| Crystal | Space group | Method | me* (DOS) [m_0] |
|---|---|---|---|
| BaCaSiO4 | P21/m | ML-r²SCAN | 0.48 |
| lithium samarium titanium oxide LiSmTiO4 | P4/nmm | ML-r²SCAN | 1.90 |
| BaCa4U3O14 | Cmce | ML-r²SCAN | 29 |
| lithium cadmium indium fluoride LiCdInF6 | P42nm | ML-r²SCAN | 0.55 |
| AgF4 | P1 | ML-r²SCAN | 7.3 |
| Y3Al2V3WO18 | Pc | ML-r²SCAN | 7.4 |
| Ti(PO3)4 | P21/c | ML-r²SCAN+rVV10 | 12.6 |
| francium rubidium cobalt fluoride Fr2RbCoF6 | Immm | ML-r²SCAN+U | 27 |
| Na3InF6 | P-31c | ML-r²SCAN+rVV10 | 0.61 |
| GeCr2Ti3P6O24 | P1 | ML-r²SCAN+U | 14.0 |
| Cd30SiSe32 | P-43m | ML-r²SCAN+rVV10 | 0.115 |
| potassium silver chloride KAg5Cl6 | C2/m | ML-r²SCAN | 0.33 |
| Dy4O7BCl | P21/c | ML-r²SCAN | 3.0 |
| calcium platinum oxide Ca4PtO6 | R-3c | ML-r²SCAN | 7.2 |
| NbFr2Br4Cl2 | I4/mmm | ML-r²SCAN+rVV10 | 3.2 |
| C9H12Cl4O2P | C2/m | ML-r²SCAN+rVV10 | 5.9 |
| AmGeSbO6 | P312 | ML-r²SCAN | 5.5 |
| C7F5Br2O2Tc | P21/m | ML-r²SCAN+rVV10 | 7.9 |
| Sn5Zn4Ca8Si3O28 | P1 | ML-r²SCAN | 0.41 |
| ZnInO2F | P21/m | ML-r²SCAN+rVV10 | 0.30 |
| scandium(III) sulfide (Sc2S3) | C2/c | ML-r²SCAN+rVV10 | 0.97 |
| Ag2UBr6 | C2/m | ML-r²SCAN+U | 10.1 |
| InSbS | Pnma | ML-r²SCAN | 0.34 |
| potassium rubidium platinum oxide K2Rb2PtO4 | C2/m | ML-r²SCAN | 15.3 |
| C6H4P4N2F8 | P-1 | ML-r²SCAN | 4.7 |
| rubidium lithium calcium chloride RbLiCaCl4 | P21/m | ML-r²SCAN+rVV10 | 0.51 |
| uranium neptunium oxide UNpO6 | Cm | ML-r²SCAN | 20.7 |
| Cd2AsBr | I-42d | ML-r²SCAN+rVV10 | 0.107 |
| ZnMgSe2O8 | Pmmm | ML-r²SCAN+U | 0.45 |
| potassium scandium plutonium telluride K2ScPuTe4 | P3112 | ML-r²SCAN+rVV10 | 12.0 |
| AgGa2O6P | C2/c | ML-r²SCAN | 0.46 |
| strontium dichromate (SrCr2O7) | C2/c | ML-r²SCAN | 10.5 |